Estimated by a model fitted to DFT

Task: estimate the ML-predicted r2SCAN+rVV10 result for a tetragonal Bi2O2Se(112)/orthorhombic CdP2(100) junction.
Answer: work of separation 0.8 J/m²

Task: estimate the ML-predicted r2SCAN+rVV10 result for P6222 TaGe2(10-10) on P-4m2 Ga2AsP(100) [zincblende (110)] (remark: this method failed a lab check: work of separation).
Answer: work of separation 1.6 J/m²